Values estimated by a neural network for known or invented materials (not first-principles results):

hexagonal VP(10-10)/hexagonal Zr2N2S(0001) Schottky contact
functional: ML-r2SCAN+rVV10 with HSE06 band edges
remark: this method failed a lab check
n-SBH: -0.1 eV

cubic BaMoO3(111)/hexagonal AlN(11-20) Schottky contact
functional: ML-r2SCAN+rVV10 with HSE06 band edges
remark: this method failed a lab check
n-SBH: 2.6 eV

cubic HoRh(100)/orthorhombic Gd3GaO6(110) Schottky contact
functional: ML-r2SCAN+rVV10 with HSE06 band edges
remark: this method failed a lab check; 4f levels left out
n-SBH: 1.5 eV

R-3m As(0001) on Fd-3m Ge(111)
functional: ML-r2SCAN+rVV10 with HSE06 band edges
remark: this method failed a lab check
n-SBH: 0.5 eV

tetragonal Ti5Se4(100)/cubic Rb2O(100) Schottky contact
functional: ML-r2SCAN+rVV10 with HSE06 band edges
remark: this method failed a lab check
n-SBH: 2.1 eV

cubic Nb(100)/tetragonal Ba2HfS4(001) Schottky contact
functional: ML-r2SCAN+rVV10 with HSE06 band edges
remark: this method failed a lab check
n-SBH: -0.8 eV

cubic ZrRh3(110)/cubic CdF2(111) Schottky contact
functional: ML-r2SCAN+rVV10 with HSE06 band edges
remark: this method failed a lab check
n-SBH: 0.3 eV

orthorhombic Cu3Sn(001)/tetragonal BaAl2Te4(100) Schottky contact
functional: ML-r2SCAN+rVV10 with HSE06 band edges
remark: this method failed a lab check
n-SBH: 0.5 eV

hexagonal Ru(10-10)/cubic CdO(100) Schottky contact
functional: ML-r2SCAN+rVV10 with HSE06 band edges
remark: this method failed a lab check
n-SBH: -1.0 eV

tetragonal In(001)/cubic ScF3(110) Schottky contact
functional: ML-r2SCAN+rVV10 with HSE06 band edges
remark: this method failed a lab check
n-SBH: 1.2 eV

hexagonal TaSi2(0001)/tetragonal Pr2O2Te(101) Schottky contact
functional: ML-r2SCAN+rVV10 with HSE06 band edges
remark: this method failed a lab check; 4f levels left out
n-SBH: 1.0 eV

cubic Ag(100)/trigonal MgI2(0001) Schottky contact
functional: ML-r2SCAN+rVV10 with HSE06 band edges
remark: this method failed a lab check
n-SBH: 0.9 eV

cubic PrMg(100)/hexagonal Sc2O2S(0001) Schottky contact
functional: ML-r2SCAN+rVV10 with HSE06 band edges
remark: this method failed a lab check; 4f levels left out
n-SBH: 0.4 eV

rhombohedral Sb(0001)/cubic PbTe(111) Schottky contact
functional: ML-r2SCAN+rVV10 with HSE06 band edges
remark: this method failed a lab check
n-SBH: 0.1 eV

hexagonal YSi2(11-20)/orthorhombic GeF2(101) Schottky contact
functional: ML-r2SCAN+rVV10 with HSE06 band edges
remark: this method failed a lab check
n-SBH: 2.0 eV

trigonal Co2AlSi2(01-11)/cubic InAs(110) Schottky contact
functional: ML-r2SCAN+rVV10 with HSE06 band edges
remark: this method failed a lab check
n-SBH: -0.4 eV

monoclinic HfTe3(001)/cubic La2Zr2O7(110) Schottky contact
functional: ML-r2SCAN+rVV10 with HSE06 band edges
remark: this method failed a lab check
n-SBH: 3.9 eV

cubic ScPt(110)/orthorhombic Nd2S3(101) Schottky contact
functional: ML-r2SCAN+rVV10 with HSE06 band edges
remark: this method failed a lab check; 4f levels left out
n-SBH: -0.2 eV

rhombohedral PdCoO2(01-12)/orthorhombic BaSiO3(001) Schottky contact
functional: ML-r2SCAN+rVV10 with HSE06 band edges
remark: this method failed a lab check
n-SBH: 3.1 eV

P63/mmc PdTe(10-10) on Pnnm In4Se3(010)
functional: ML-r2SCAN+rVV10 with HSE06 band edges
remark: this method failed a lab check
n-SBH: 0.5 eV

I4/mcm Mo5Si3(110) on P63mc CdS(10-10)
functional: ML-r2SCAN+rVV10 with HSE06 band edges
remark: this method failed a lab check
n-SBH: 0.2 eV

tetragonal Co2B(101)/orthorhombic K2Se3(110) Schottky contact
functional: ML-r2SCAN+rVV10 with HSE06 band edges
remark: this method failed a lab check
n-SBH: 0.9 eV

Fm-3m Cu(110) on R3m MoS2(0001), fit 2
functional: ML-r2SCAN+rVV10 with HSE06 band edges
remark: this method failed a lab check
n-SBH: 0.5 eV

hexagonal Hf5Al3N(10-10)/monoclinic BaO2H2(001) Schottky contact
functional: ML-r2SCAN+rVV10 with HSE06 band edges
remark: this method failed a lab check
n-SBH: 1.7 eV

R-3m Ti5Al2C3(0001) on P4/nmm LaSF(001)
functional: ML-r2SCAN+rVV10 with HSE06 band edges
remark: this method failed a lab check
n-SBH: -0.4 eV

tetragonal W5Si3(100)/cubic GaN(110) Schottky contact
functional: ML-r2SCAN+rVV10 with HSE06 band edges
remark: this method failed a lab check
n-SBH: 0.8 eV

hexagonal Hf(0001)/cubic CdS(100) Schottky contact, lattice match 2
functional: ML-r2SCAN+rVV10 with HSE06 band edges
remark: this method failed a lab check
n-SBH: 0.4 eV

cubic NiMnSb(111)/rhombohedral Ba3V2O8(01-12) Schottky contact
functional: ML-r2SCAN+rVV10 with HSE06 band edges
remark: this method failed a lab check
n-SBH: 0.9 eV

hexagonal ZrTe(10-11)/cubic ScPdSb(100) Schottky contact
functional: ML-r2SCAN+rVV10 with HSE06 band edges
remark: this method failed a lab check
n-SBH: 0.4 eV

cubic Na(110)/hexagonal BeO(10-10) Schottky contact, lattice match 3
functional: ML-r2SCAN+rVV10 with HSE06 band edges
remark: this method failed a lab check
n-SBH: 3.9 eV

orthorhombic Mo2C(010)/tetragonal Sr3SiO5(110) Schottky contact
functional: ML-r2SCAN+rVV10 with HSE06 band edges
remark: this method failed a lab check
n-SBH: 2.4 eV

tetragonal TaO2(100)/cubic In2O3(110) Schottky contact
functional: ML-r2SCAN+rVV10 with HSE06 band edges
remark: this method failed a lab check
n-SBH: -0.5 eV